Estimates for ideal, clean interfaces

ML-r²SCAN+rVV10 run on P4/mbm Mo3B2(110) on P6222 CrSi2(10-10) (remark: this method failed a lab check: work of separation) finished: interfacial work of separation = 5.1 J/m^2
ML-r²SCAN+rVV10 run on cubic Ge (111)/rhombohedral Sb2Te2Se (0001) stack finished: interfacial work of separation = 0.7 J/m^2
ML-r²SCAN+rVV10 run on face-centered cubic Ni (110)/hexagonal CdSe (11-20) stack (remark: this method failed a lab check: work of separation) finished: interfacial work of separation = 1.9 J/m^2
ML-r²SCAN+rVV10 run on L12 HfIr3 (100)/cubic Pd13Te3 (100) stack finished: interfacial work of separation = 4.4 J/m^2
ML-r²SCAN+rVV10 run on hexagonal Tm (10-11)/hexagonal Hf (10-10) stack finished: interfacial work of separation = 2.9 J/m^2
ML-r²SCAN+rVV10 run on tetragonal Sr3SiO5 (100)/β-CdUO4 (010) stack finished: interfacial work of separation = 0.8 J/m^2
ML-r²SCAN+rVV10 run on orthorhombic YSi (001)/tetragonal Zr3Si (100) stack finished: interfacial work of separation = 2.5 J/m^2
ML-r²SCAN+rVV10 run on Pt3Sn(111) on Al2O3(100) (β-gallia structure) (remark: this method failed a lab check: a work of adhesion's change between two substrates) finished: interfacial work of separation = 0.6 J/m^2
ML-r²SCAN+rVV10 run on NaCl-type TbTe (100)/cubic TbHg (100) stack finished: interfacial work of separation = 1.5 J/m^2
ML-r²SCAN+rVV10 run on tetragonal AgLaOS (001)/tetragonal Zn3P2 (001) stack finished: interfacial work of separation = 1.5 J/m^2
ML-r²SCAN+rVV10 run on cubic Ca (110)/rock-salt KH (110) stack (remark: this method failed a lab check: work of separation) finished: interfacial work of separation = 0.8 J/m^2
ML-r²SCAN+rVV10 run on orthorhombic CaAg (111)/zircon-type NbBO4 (110) stack (remark: this method failed a lab check: work of separation) finished: interfacial work of separation = 1.6 J/m^2
ML-r²SCAN+rVV10 run on cubic LaCd (110)/cubic Laves phase HfMo2 (110) stack finished: interfacial work of separation = 3 J/m^2
ML-r²SCAN+rVV10 run on cubic antiperovskite K3AuO (110)/monoclinic InNbO4 (010) stack finished: interfacial work of separation = 0.4 J/m^2
ML-r²SCAN+rVV10 run on fcc Pt (110)/CsCl-type SmRh (110) stack finished: interfacial work of separation = 4.2 J/m^2
ML-r²SCAN+rVV10 run on MAX-phase Ti2AlN (0001)/orthorhombic RuGa2 (001) stack (remark: this method failed a lab check: work of separation) finished: interfacial work of separation = 4.5 J/m^2
ML-r²SCAN+rVV10 run on trigonal Co2AlSi2 (0001)/L12 ThRh3 (111) stack finished: interfacial work of separation = 3.7 J/m^2
ML-r²SCAN+rVV10 run on NiAl (110)/Fe2P-type Pd2Si (11−21) (remark: this method has passed no lab check, and failed one on pairs that react) finished: interfacial work of separation = 3.1 J/m^2
ML-r²SCAN+rVV10 run on rhombohedral Sr2NBr (10-14)/cubic BAs (110) stack finished: interfacial work of separation = 0.5 J/m^2
ML-r²SCAN+rVV10 run on orthorhombic Nb3B4 (001)/hexagonal BaAgSb (10-12) stack (remark: this method failed a lab check: work of separation) finished: interfacial work of separation = 2 J/m^2
ML-r²SCAN+rVV10 run on I4/mmm TaNi2(112) on P-421c Pd4S(110) finished: interfacial work of separation = 4.9 J/m^2
ML-r²SCAN+rVV10 run on hexagonal Nb3Te4 (10-10)/cubic PdCu3 (110) stack finished: interfacial work of separation = 2.1 J/m^2
ML-r²SCAN+rVV10 run on orthorhombic PtGe (101)/C49 ZrSi2 (021) stack finished: interfacial work of separation = 2.7 J/m^2
ML-r²SCAN+rVV10 run on ZrSi2-type HfGe2 (021)/rhombohedral Ge4As2Te7 (0001) stack (remark: this method failed a lab check: work of separation) finished: interfacial work of separation = 0.5 J/m^2